Estimates only: a machine-learned model predicted what each named method would give, and no value below is a calculation or measurement. Some random noise has been added.

The short answer is that the estimated HSE06 hybrid DFT E<sub>bind</sub> (positive = bound) for neutral defects for a vacancy of Ga next to interstitial N in zinc-blende GaAs (F-43m) is 1.9 eV.
With exchange and correlation described by estimated HSE06 hybrid DFT, the neutral-pair binding energy (positive when the pair is more stable than its separate neutral parts) for the B adatom adjacent to one Ni atom in place of a host W atom in single-layer WSe2 is 3.2 eV.
Method: estimated r2SCAN meta-GGA; property: minimum segregation energy (interface minus semiconductor interior, at the most favourable site); structure: an interface between WSi2 and SiGe (001) containing Nb at an interstitial site (remark: an idealized interface); value: -2.7 eV.
With exchange and correlation described by estimated r2SCAN+rVV10, the relaxed work of separation (cost per unit area of detaching the film, with the impurity on the more favourable face) for a film of Rh (111) on TiN (001) with F at 4.5 atoms per nm² at the interface (remark: this method has passed no lab check, and failed one on pairs that react) is 0.3 J m-2.
Applied to a Bi_Se-Te_Se pair in zinc blende ZnSe (F-43m), estimated HSE06 hybrid DFT gives the E_bind for neutral pair from neutral constituents (positive means attraction) as 0.0 eV.
This section concerns interstitial Cr at the interface of SiGe (001) with an overlayer of ScGa2 (remark: an idealized interface), whose interface segregation energy (lowest-energy interface site minus semiconductor bulk site) in estimated r2SCAN meta-GGA is -1.6 eV.
This section concerns an adsorbed Hf atom in the first coordination shell of Ge on the W sublattice in single-layer WS2, whose pair binding energy (energy of the isolated neutral defects minus that of the neutral pair) in estimated HSE06 hybrid DFT is 2.7 eV.
Result for the Cr_i defect at the interface that Si (111) forms with Yb (remark: an idealized interface), estimated r2SCAN meta-GGA level, segregation energy: -1.02 eV.
